Estimated by a model fitted to DFT

According to ML-predicted HSE06, a Cl–Na defect pair (Cl_N–Naᵢ) in wurtzite AlN has an E_b (E_F = E_v + E_g/2, isolated defects minus complex) of -0.98 eV.

At the estimated HSE06 level, a P–Pd defect pair (P_Si–Pd_Si) in diamond cubic Si shows an E_b (P_Si[+] + Pd_Si[0] → (P_Si-Pd_Si)[+], isolated defects minus complex) of 0.54 eV.

At the surrogate HSE06 level, Sn on Al's site next to interstitial Cu in alpha-Al2O3 (space group R-3c) shows an E_b (Sn_Al[+] + Cuᵢ[+] → (Sn_Al-Cuᵢ)[2+], isolated defects minus complex) of -0.27 eV.

At the ML-HSE06 level, B on Si's site next to N on Si's site in zinc-blende SiGe (space group F-43m) (an ordered alloy) shows an E_b (B_Si[-] + N_Si[0] → (B_Si-N_Si)[-], isolated defects minus complex) of 0.05 eV.

At the ML-HSE06 level, a Mg–C defect pair (Mg_Ga–Cᵢ) in wurtzite GaN (space group P6₃mc) shows an E_b (n-type limit, E_F = E_c, isolated defects minus complex) of 0.28 eV.

According to ML-predicted HSE06, an Al–Sr defect pair (Al_B–Sr_B) in hexagonal BN has an E_b (neutral pair from neutral constituents, isolated defects minus complex) of 0.89 eV.

At the estimated HSE06 level, a W–Li defect pair (W_Hf–Liᵢ) in monoclinic HfO₂ shows an E_b (E_F = E_v + E_g/2, isolated defects minus complex) of -0.05 eV.

At the ML-predicted HSE06 level, a Sr–vacancy defect pair (Sr_Si–V_Si) in alpha-quartz SiO₂ shows an E_b (Sr_Si[2-] + V_Si[4-] → (Sr_Si-V_Si)[6-], isolated defects minus complex) of -1.83 eV.

According to ML-predicted HSE06, a C–C defect pair (C_N–C_Si) in beta-Si₃N₄ has an E_b (E_F = E_v + E_g/2, isolated defects minus complex) of 1.34 eV.

According to estimated HSE06, As on C's site next to Be on Si's site in 4H-SiC (space group P63mc) has an E_b (As_C[+] + Be_Si[2-] → (As_C-Be_Si)[-], isolated defects minus complex) of 1.93 eV.

According to estimated HSE06, a Be–Sr defect pair (Be_Ga–Sr_Ga) in beta-Ga₂O₃ (space group C2/m) has an E_b (neutral pair from neutral constituents, isolated defects minus complex) of 1.29 eV.

According to ML-estimated HSE06, a Te–H defect pair (Te_Ge–Hᵢ) in diamond-cubic Ge (space group Fd-3m) has an E_b (Te_Ge[2+] + Hᵢ[-] → (Te_Ge-Hᵢ)[+], isolated defects minus complex) of 1.3 eV.

According to ML-estimated HSE06, an As–H defect pair (As_Hf–Hᵢ) in ZrHfO₄ (space group Pc) (long-range-ordered alloy) has an E_b (neutral pair from neutral constituents, isolated defects minus complex) of 2.92 eV.

According to estimated HSE06, Ge on C's site next to interstitial vanadium (V, which isn't a vacancy) in C (space group Fd-3m) has an E_b (Ge_C[0] + vanadiumᵢ[2+] → (Ge_C-vanadiumᵢ)[2+], isolated defects minus complex) of 0.26 eV.